Estimates from a network trained on simulations (not simulated directly)

ML-r2SCAN, against HSE06's band edges run on MoN₂ (space group P6₄22, no. 181), Bi atom occupying a Mo lattice site finished: defect's deepest level, from the nearer band edge = 0.53 eV
ML-r2SCAN run on B₃Cr₃F (space group Cmcm, no. 63) finished: states at Fermi level = 0.263 per eV per atom
ML-r2SCAN+rVV10 shifted to the HSE06 gap run on Si₃Ge₂H₃₀C₂N₃ (space group Cmc2₁, no. 36) finished: refractive index at long wavelengths = 1.64
ML-r2SCAN+rVV10 run on HgMg₄SrTe₆ (space group P2, no. 3) finished: hole mass (along c) = 1.92 m_e
ML-r2SCAN run on B₅GdMgO₁₀ (space group P2₁/c, no. 14) finished: mean longitudinal polar phonon = 74.1 meV
ML-r2SCAN run on B₅Bi₃O₁₅RhY (space group P-1, no. 2) finished: elastic constant (C44) = 47.3 GPa
ML-r2SCAN+rVV10 run on CsHgS₃Y (space group Cmcm, no. 63) finished: hole mass (along c) = 1.69 m_e
ML-r2SCAN+rVV10 run on BeSiN₂(100) on a BaGeO₃(001) substrate finished: interface dipole = 2.71 eV
ML-r2SCAN run on CaCu₂La₃Sb₃Th₃₁ (space group P-4, no. 81) finished: transverse sound speed = 1.69 km/s
ML-HSE06 run on alpha-Al₂B₂O₇Rb₂ finished: predicted least direct gap = 6.09 eV
ML-r2SCAN run on Ir₂NbV (space group Ama2, no. 40) finished: Debye temperature = 390 K
ML-r2SCAN run on Mn3CrTe8Rh (space group P-3) finished: resistivity times mean free path along best axis = 35.9 ×10⁻¹⁶ Ω m²
ML-r2SCAN+rVV10 run on Al₂BiIn (space group P4/mmm, no. 123) finished: mean interband ε2 from 800 to 2500 nm = 66.5
ML-r2SCAN run on TaZn₁₁Zr (space group C2/m, no. 12) finished: resistivity times mean free path along worst axis = 24.8 ×10⁻¹⁶ Ω m²
ML-r2SCAN+U run on F₆MgW (space group P1, no. 1) finished: mean sound speed = 2.10 km/s
ML-r2SCAN run on CMgRu₃ (space group Pm-3m, no. 221) finished: daylight through a 10 nm film = 20.2 %